TeS (space group P212121)
functional: ML-r²SCAN+rVV10 and r²SCAN
longitudinal piezoelectric g constant maximised over direction: 26 mV m/N

Au2CaGe3 (space group P6/mmm)
functional: ML-r²SCAN
E_form (SOC): -0.27 eV per atom

IrV2C2 (space group Immm)
functional: ML-GGA-PBEsol
density of states at the Fermi level: 0.592 per eV per atom

InCuMnTi(110) surface (space group F-43m)
functional: ML-r²SCAN
scalar surface stress ½ Tr f (positive if tensile): 1.63 N/m